Surrogate-model predictions

Compound & Method & Remark & Ideal work of separation [J/m^2] \\
\hline
YB$_2$(10-11) [P6/mmm]/HfS$_2$(0001) [P-3m1] interface & estimated r²SCAN+rVV10 & this method failed a lab check: work of separation & 1.21 \\